rhombohedral SrMgF₄ (space group #166) was studied in ML-r²SCAN, where its vibrational free energy (200 K) equals 35.7 meV/atom.
LiNiF6 (space group R-3) was studied in ML-r2SCAN+U+rVV10, where its lead of parallel spins over the best other order equals 1 meV per magnetic atom.
Within ML-r²SCAN, hexagonal BaY₃MgZrAs₆ (space group #194) is found to have a permittivity at 633 nm (ε2) of 9.7.
Within ML-r2SCAN+U and HSE06, Ag3Ni2F7 (space group C2) is found to have a largest clamped film e31f of 0.54 C/m².